Estimated by a model fitted to DFT

Within ML-r2SCAN+rVV10, a film of L12 VRh₃ (110) on face-centered cubic gold (111) is found to have an ideal work of separation of 3.32 J m-2.
Pm-3m VIr3(111) on P6422 TaSi2(0001) was studied in ML-r2SCAN+rVV10, where its ideal work of separation equals 5.5 J m-2.
Within ML-r2SCAN+rVV10, Zr(0001) on NaTaO3(010) (orthorhombic perovskite structure) (remark: this method failed a lab check: a work of adhesion's change between two substrates) is found to have an ideal work of separation of 1.39 J m-2.
Within ML-r2SCAN+rVV10, a film of hexagonal tungsten mononitride (101̄0) on trigonal SrZn₂As₂ (101̄1) (remark: this method failed a lab check: work of separation) is found to have an ideal work of separation of 0.8 J m-2.
Within ML-r2SCAN+rVV10, a film of rhombohedral LiPb (011̄2) on orthorhombic Zr₃AlN (001) is found to have an ideal work of separation of 1.79 J m-2.
Within ML-r2SCAN+rVV10, a film of face-centered cubic palladium (110) on defect chalcopyrite zinc indium selenide (100) (remark: this method failed a lab check: work of separation) is found to have an ideal work of separation of 2.21 J m-2.
a film of orthorhombic SrSn (010) on tetragonal molybdenum dioxide (101) was studied in ML-r2SCAN+rVV10, where its ideal work of separation equals 1.77 J m-2.
Within ML-r2SCAN+rVV10, Pm-3m LaSn3(111) on Fm-3m Rh(111) is found to have an ideal work of separation of 3.3 J m-2.
Pnma BaSi2O5(100) on P63/mmc LiO(10-10) was studied in ML-r2SCAN+rVV10, where its ideal work of separation equals 0.78 J m-2.
a film of WC-type zirconium monotelluride (101̄0) on hexagonal silicon nitride (101̄0) was studied in ML-r2SCAN+rVV10 (remark: this method failed a lab check: work of separation), where its ideal work of separation equals 0.62 J m-2.
magnesium (0001) in contact with sodium tantalate (010) was studied in ML-r2SCAN+rVV10 (remark: this method failed a lab check: a work of adhesion's change between two substrates), where its ideal work of separation equals 0.65 J m-2.
a film of hexagonal Ta₂AlC (0001) on trigonal Ti₆O (101̄0) was studied in ML-r2SCAN+rVV10, where its ideal work of separation equals 4.43 J m-2.
Fm-3m LiI(100) on Fm-3m RbBr(100) was studied in ML-r2SCAN+rVV10, where its ideal work of separation equals 0.2 J m-2.
a film of tetragonal Ti₅Si₄ (001) on orthorhombic calcium bromide (010) was studied in ML-r2SCAN+rVV10 (remark: this method failed a lab check: work of separation), where its ideal work of separation equals 0.92 J m-2.
Within ML-r2SCAN+rVV10, Cc Cu2GeS3(010) on P63/mmc BN(0001) is found to have an ideal work of separation of 0.27 J m-2.
a film of trigonal silica (101̄1) on tetragonal zinc diphosphide (001) was studied in ML-r2SCAN+rVV10, where its ideal work of separation equals 1.69 J m-2.
Within ML-r2SCAN+rVV10, a film of C15 PrPt₂ (111) on monoclinic molybdenum dioxide (010) is found to have an ideal work of separation of 3.07 J m-2.
Within ML-r2SCAN+rVV10, a film of rhombohedral PtTe (0001) on hexagonal hafnium (101̄0) is found to have an ideal work of separation of 2.27 J m-2.
Within ML-r2SCAN+rVV10, a film of cubic LaZn (100) on matlockite-type barium hydride chloride (001) (remark: this method failed a lab check: work of separation) is found to have an ideal work of separation of 0.37 J m-2.
Within ML-r2SCAN+rVV10, a film of hexagonal zinc (0001) on cubic lead telluride (110) (remark: this method failed a lab check: work of separation) is found to have an ideal work of separation of 0.62 J m-2.
a film of hexagonal Nb₅N₆ (0001) on cubic ZrRu (111) was studied in ML-r2SCAN+rVV10, where its ideal work of separation equals 3.4 J m-2.
antimony (0001) in contact with rock salt-type tantalum nitride (001) was studied in ML-r2SCAN+rVV10 (remark: this method has passed no lab check, and failed one on pairs that react), where its ideal work of separation equals 1.23 J m-2.
Within ML-r2SCAN+rVV10, a film of trigonal BaMg₂P₂ (0001) on trigonal erbium oxyselenide (0001) is found to have an ideal work of separation of 0.9 J m-2.
Within ML-r2SCAN+rVV10, a film of cubic ytterbium (100) on cubic ZrMo₂ (111) is found to have an ideal work of separation of 2.52 J m-2.
a film of cubic lanthanum (111) on palmierite-type barium orthovanadate (0001) was studied in ML-r2SCAN+rVV10 (remark: this method failed a lab check: work of separation), where its ideal work of separation equals 0.71 J m-2.
Within ML-r2SCAN+rVV10, C2/m BaBiO3(111) on F-43m ScNiBi(110) is found to have an ideal work of separation of 3.01 J m-2.
Within ML-r2SCAN+rVV10, Be(0001) on Sc2O3(110) (bixbyite structure) (remark: this method failed a lab check: a work of adhesion's change between two substrates) is found to have an ideal work of separation of 1.38 J m-2.
Pnma NiGe(101) on Pm-3m CsCl(110) was studied in ML-r2SCAN+rVV10 (remark: this method failed a lab check: work of separation), where its ideal work of separation equals 0.38 J m-2.
Within ML-r2SCAN+rVV10, P6222 NbSi2(10-10) on P-3m1 AgScSe2(10-10) (remark: this method failed a lab check: work of separation) is found to have an ideal work of separation of 1.54 J m-2.
a film of rhombohedral alumina (011̄2) on orthorhombic yttrium orthoaluminate (001) was studied in ML-r2SCAN+rVV10, where its ideal work of separation equals 1.81 J m-2.
a film of tetragonal yttrium disilicide (001) on cubic cadmium sulfide (110) was studied in ML-r2SCAN+rVV10 (remark: this method failed a lab check: work of separation), where its ideal work of separation equals 0.81 J m-2.
a film of hexagonal molybdenum disulfide (0001) on cubic lead fluoride (111) was studied in ML-r2SCAN+rVV10, where its ideal work of separation equals 0.29 J m-2.